Estimates, from a fitted model

ML-estimated elastic constant C13 [GPa]:
Rb4TbNiBr9 9.4